{"formula": "SrAgYSe3", "sg": "P21/m", "xc": "ML-r2SCAN with spin–orbit coupling", "SOC-induced conduction-band spin splitting [meV]": 0.0}